This document contains no calculations or measurements, only machine-learned estimates of what each named method would give. Some random noise has been added.

The ML-r2SCAN prediction for the segregation energy of the La2Ni3/Ge(110) interface with a single Na interstitial (remark: an idealized interface) is -0.5 eV.
We report the ML-r2SCAN+rVV10 work of separation (relaxed separated slabs minus the joined interface, per unit area, with the impurity on its preferred side) for the K(110)/Si-ended X1 oxyorthosilicate-type La2SiO5(010) boundary decorated with an amount of O equivalent to 2.33 ML (remark: this method failed a lab check: a work of adhesion's change between two substrates) as 0.5 J/m².
The work of separation after relaxation for the Ga(010)/rock salt-type NaF(001) interface after the addition of 2.9 F atoms per square nanometre (remark: this method failed a lab check: a work of adhesion's change between two substrates), according to ML-r2SCAN+rVV10, is 0.3 J/m².
As for Na at a site normally held by La and an interstitial Al atom side by side in hexagonal La2O3, the binding energy (energy released when two neutral defects form a neutral pair) with ML-HSE06 comes out at 6.5 eV.
Checked the ML-HSE06 pair binding energy for zircon, ZrSiO4 containing a single Mo interstitial and interstitial Cl as nearest neighbours (remark: all defects neutral) and got about 5.3 eV.
Estimated interfacial work of separation (both surfaces relaxed, impurity retained by the one that binds it more strongly) for Ni(111) on HfSiO4(100) (zircon structure) with Al at an areal density of 5.1 nm^-2 between them (remark: this method failed a lab check: a work of adhesion's change between two substrates) (ML-r2SCAN+rVV10): about 1.4 J/m².
For interstitial N as a nearest neighbour of Fe at an interstitial site in SnO2 (P42/mnm), ML-HSE06 gives the pair binding energy (energy of the isolated neutral defects minus that of the neutral pair) as 3.26 eV.
The entry for the Nb(110)/La2O3(0001) (A-type sesquioxide structure) boundary decorated with 1.2e15 atoms/cm² of N (remark: this method failed a lab check: a work of adhesion's change between two substrates) records the ML-r2SCAN+rVV10 relaxed separation work (lower of the values for leaving the impurity on the film or on the substrate) as 1.4 J/m2.
Question: For a film of Pd(111) on ZrO2(111) (baddeleyite structure) with a sheet density of 8.1e14 B atoms per cm² at the interface (remark: this method failed a lab check: a work of adhesion's change between two substrates), what is the work of separation (relaxed separated slabs minus the joined interface, per unit area, with the impurity on its preferred side) in ML-r2SCAN+rVV10? Answer: 1.3 J/m².
Here the work of separation (relaxed separated slabs minus the joined interface, per unit area, with the impurity on its preferred side) for zircon-type ZrSiO4(101) covered first with an amount of O equivalent to 1.25 ML and then with Bi(0001) (remark: not checked against measurements) is given by ML-r2SCAN as 0.3 J/m².
Using ML-r2SCAN, we find that the segregation energy (dopant energy at the best interface site minus that inside the semiconductor) for Sn occupying one Si site at the plane of contact between YSb and SiGe(110) (remark: an idealized interface) is -1.0 eV.
